# Neural-network predictions for known or invented materials

formula; symmetry; system; functional; remark; ionization potential (IP) [eV]
LaHoSe3; Pnma, orthorhombic; (1 0 1)-oriented surface, from the bulk band edges; ML-r2SCAN+rVV10; 4f levels left out; 5.37
CrSi23O48; C2; (100) surface, from the bulk band edges; ML-DFT-r2SCAN; -; 7.00
Fe2OF3; Cm; (10-1) surface, from the bulk band edges; ML-r2SCAN+U; -; 5.93
Cu2WO4; P-1, triclinic; (0 1 -1)-oriented surface, from the bulk band edges; ML-DFT-HSE06; -; 6.31
DyFeO3; C2/c; (100) surface, from the bulk band edges; ML-DFT-r2SCAN; 4f levels left out; 5.64
Na14Cu2O9; P-3, trigonal; (2-1-11)-oriented surface, from the bulk band edges; ML-DFT-HSE06; -; 3.40
YVO4 (yttrium orthovanadate); C2/m, monoclinic; (1 1 0)-oriented surface, from the bulk band edges; ML-DFT-HSE06; -; 7.93
ThSe2 (thorium diselenide); Pnma, orthorhombic; (1 0 0)-oriented surface, from the bulk band edges; ML-DFT-HSE06; -; 6.29
Ba3Ga2As4; Pnnm, orthorhombic; (0 1 0)-oriented surface, from the bulk band edges; ML-DFT-HSE06; -; 2.49
GeAs2O7; P21/c, monoclinic; (1 0 0)-oriented surface, from the bulk band edges; ML-r2SCAN+rVV10; -; 9.94
Ba3Nd2Te2O4; R-3m, rhombohedral; (0001)-oriented surface, from the bulk band edges; ML-DFT-HSE06; 4f levels left out; 3.91
Y3W8N19; P63/mmc, hexagonal; (0001)-oriented surface, from the bulk band edges; ML-DFT-r2SCAN; -; 6.46
MgCaPtO4; Imma, orthorhombic; (1 0 1)-oriented surface, from the bulk band edges; ML-DFT-HSE06; -; 3.72
Ga4MoO8; P61, hexagonal; (11-20)-oriented surface, from the bulk band edges; ML-DFT-HSE06; -; 6.39
Sn3N4; Fd-3m; (111) surface, from the bulk band edges; ML-DFT-r2SCAN; -; 5.86
Ba2YTaO6; P21/c; (010) surface, from the bulk band edges; ML-DFT-r2SCAN; -; 6.17